Estimates for ideal, clean interfaces

* fcc Pd(100) on rhombohedral Ti8C5(01-12): ML-r2SCAN+rVV10 work of separation 4.09 J/m²
* Ca(111) bonded to Si-terminated RuSi(111): ML-r2SCAN+rVV10 (remark: this method has passed no lab check, and failed one on pairs that react) work of separation 2.79 J/m²
* cubic VN(100) on chalcopyrite AgAlTe2(110): ML-r2SCAN+rVV10 (remark: this method failed a lab check: work of separation) work of separation 0.76 J/m²
* hexagonal Be(0001) on tetragonal ZrH2(101): ML-r2SCAN+rVV10 work of separation 2.72 J/m²
* Ibam SiS2(110) on I4/mmm BaO2(001): ML-r2SCAN+rVV10 work of separation 0.23 J/m²
* cubic CsCl(110) on cubic NaBr(110): ML-r2SCAN+rVV10 work of separation 0.58 J/m²
* D03 Fe3Al(110) on orthorhombic Ag2SO4(011): ML-r2SCAN+rVV10 (remark: this method failed a lab check: work of separation) work of separation 1.84 J/m²
* monoclinic BiVO4(010) on tetragonal SrO2(001): ML-r2SCAN+rVV10 work of separation 0.79 J/m²
* monoclinic TaSb2(001) on trigonal Hf2N2S(01-11): ML-r2SCAN+rVV10 (remark: this method failed a lab check: work of separation) work of separation 1.84 J/m²
* tetragonal Sn(110) on delafossite PtCoO2(0001): ML-r2SCAN+rVV10 work of separation 4.13 J/m²
* tetragonal SrGa4(112) on rock-salt HoAs(100): ML-r2SCAN+rVV10 work of separation 1.08 J/m²
* Imma MgB7(011) on Pm-3m CsAu(110): ML-r2SCAN+rVV10 work of separation 1.22 J/m²
* rhombohedral ZnPdF6(01-12) on hexagonal BeO(0001)A: ML-r2SCAN+rVV10 work of separation 0.87 J/m²
* tetragonal TiSb2(112) on fcc Al(111): ML-r2SCAN+rVV10 work of separation 1.62 J/m²
* rhombohedral Bi(0001) on rhombohedral InF3(01-12): ML-r2SCAN+rVV10 (remark: this method failed a lab check: work of separation) work of separation 0.46 J/m²
* orthorhombic TiSi(001) on cubic ScS(100): ML-r2SCAN+rVV10 work of separation 1.36 J/m²
* hexagonal WS2(0001) on trigonal SrZn2As2(10-11): ML-r2SCAN+rVV10 work of separation 0.41 J/m²
* Cmcm Nb2B3(010) on Ibam Ba2ZnSb2(010): ML-r2SCAN+rVV10 (remark: this method failed a lab check: work of separation) work of separation 1.42 J/m²
* orthorhombic CaAg(010) on hexagonal Ti2InN(0001): ML-r2SCAN+rVV10 work of separation 2.13 J/m²
* cubic TmAu(110) on rhombohedral PdCoO2(01-15): ML-r2SCAN+rVV10 work of separation 3.62 J/m²
* P-6m2 TaN(11-20) on Pnma LaBO3(100): ML-r2SCAN+rVV10 (remark: this method failed a lab check: work of separation) work of separation 1.8 J/m²
* oP10-CrB4(101) on tetragonal Zr3Si(100): ML-r2SCAN+rVV10 work of separation 3.96 J/m²
* P-6m2 InSe(0001) on Pna21 BiInO3(010): ML-r2SCAN+rVV10 work of separation 0.31 J/m²
* La(001) bonded to Al2SiO5(001): ML-r2SCAN+rVV10 (remark: this method failed a lab check: a work of adhesion's change between two substrates) work of separation 1.84 J/m²